Compound	Symmetry	Method	Universal anisotropy index
SnAlBi₂	C2/m, monoclinic	ML-r2SCAN+rVV10	2.78
AlS	P6₃/mmc, hexagonal	ML-r2SCAN	3.6
La₂NiPtZn₄	Amm2, orthorhombic	ML-r2SCAN	2.16
Na₃TlS₂	Pnma, orthorhombic	ML-r2SCAN	0.29
Sr₄Nb₂O₉	P6₃/m, hexagonal	ML-r2SCAN	0.35
Co₂NiSi₂	P4/mbm, tetragonal	ML-r2SCAN	0.42
La₄Sn₂TeIrSe₄O	P3m1, trigonal	ML-r2SCAN+rVV10	0.51
P₇H₁₃Fe₃	P1̄, triclinic	ML-r2SCAN+rVV10	0.94
Sc₂Te₃	C2/m, monoclinic	ML-r2SCAN+rVV10	0.241
CoMo₂S₄	C2/m, monoclinic	ML-r2SCAN	0.56
V₂Mn₂Ga	Pm, monoclinic	ML-r2SCAN	0.55
CrIrBa₄	C2/m, monoclinic	ML-r2SCAN+rVV10	2.9